Surrogate-model predictions

With ML-estimated DFT-HSE06, we obtain for the Nb_In–Li_i pair in bixbyite In2O3 [No. 206] a complex binding energy for neutral pair from neutral constituents (positive = bound) of -0.61 eV.

With ML-DFT-HSE06, we obtain for the C_Hf–Si_Hf pair in monoclinic HfO2 [No. 14] a complex binding energy for (C_Hf–Si_Hf)•••• formed from C_Hf••• + Si_Hf• (positive = bound) of 0.92 eV.

Calculations on the Mg_Ga–Va_N pair in wurtzite GaN [No. 186] with ML-DFT-HSE06 yield a complex binding energy for neutral pair from neutral constituents (positive = bound) of 3.9 eV.

Calculations on the B_W–Y_W pair in tungstenite (WS2) [No. 194] with ML-DFT-HSE06 (remark: shallow levels aren't counted) yield a transition level ε(2-/3-) measured from the VBM of 1.25 eV.